Surrogate-model predictions

Q: What does ML-predicted r²SCAN give for diffusion of interstitial molybdenum in zincblende aluminum arsenide (F-43m, no. 216) (charge state +4)?
A: The migration barrier is 1.78 eV.

Q: What does ML-HSE06 give for a lithium–aluminum defect pair (Liᵢ–Al_Hf) in ferroelectric orthorhombic hafnium oxide?
A: The complex binding energy for (Al_Hf–Liᵢ)′ formed from Al_Hf′ + Liᵢ× (positive if bound) is 0.73 eV.

Q: What does surrogate HSE06 give for diffusion of interstitial palladium in wurtzite beryllium oxide (P6₃mc, no. 186) (charge state +2)?
A: The migration barrier is 1.56 eV.

Task: estimate the surrogate HSE06 result for a beryllium–phosphorus defect pair (Beᵢ–P_Ge) in diamond-cubic germanium (Fd-3m, no. 227).
Answer: complex binding energy for neutral pair from neutral constituents (positive if bound) 0.46 eV

Q: What does ML-estimated r²SCAN give for diffusion of interstitial tin in cuprite cuprous oxide (Pn-3m, no. 224) (charge state 0)?
A: The migration barrier is 0.53 eV.

Q: What does ML-predicted HSE06 give for a carbon–bismuth defect pair (C_Si–Bi_C) in 3C-silicon carbide?
A: The complex binding energy for (Bi_C–C_Si)• formed from Bi_C• + C_Si× (positive if bound) is 1.65 eV.

Q: What does ML-predicted HSE06 give for a copper–germanium defect pair (Cuᵢ–Ge_Al) in alpha-alumina (R-3c, no. 167)?
A: The complex binding energy for neutral pair from neutral constituents (positive if bound) is 3.66 eV.

Q: What does ML-predicted r²SCAN give for diffusion of interstitial ruthenium in monoclinic zirconia (P2₁/c, no. 14) (charge state +3)?
A: The migration barrier is 3.19 eV.

Task: estimate the surrogate HSE06 result for a chlorine–palladium defect pair (Clᵢ–Pd_Si) in diamond cubic silicon.
Answer: complex binding energy for (Pd_Si–Clᵢ)• formed from Pd_Si× + Clᵢ• (positive if bound) 0.98 eV

Task: estimate the ML-HSE06 result for Be on Si's site next to interstitial N in α-quartz SiO2 (P3221).
Answer: complex binding energy for Fermi energy at the valence band edge (positive if bound) 3.32 eV

Task: estimate the surrogate HSE06 result for a calcium–carbon defect pair (Ca_B–C_N) in cubic boron nitride (F-43m, no. 216) (remark: shallow levels aren't counted).
Answer: trap level Et − Ev (+2/+1) 0.55 eV

Q: What does ML-predicted HSE06 give for an iodine–hafnium defect pair (I_N–Hf_Ga) in α-gallium nitride?
A: The complex binding energy for (Hf_Ga–I_N)• formed from Hf_Ga• + I_N× (positive if bound) is 0.21 eV.

Q: What does ML-HSE06 give for Zn-site Mn paired with Zn-site B in ZnSe (remark: shallow levels aren't counted)?
A: The trap level Et − Ev (+2/+1) is 0 eV.

Q: What does ML-estimated HSE06 give for a magnesium–iron defect pair (Mg_Ge–Fe_Ge) in α-quartz germanium dioxide (P3₁21, no. 152)?
A: The complex binding energy for (Fe_Ge–Mg_Ge)′′′ formed from Fe_Ge′ + Mg_Ge′′ (positive if bound) is -1.35 eV.

Q: What does ML-HSE06 give for a cadmium–bromine defect pair (Cd_In–Br_O) in monoclinic IGZO (P2/m, no. 10) (ordered alloy structure)?
A: The complex binding energy for (Br_O–Cd_In)• formed from Br_O• + Cd_In× (positive if bound) is 0.73 eV.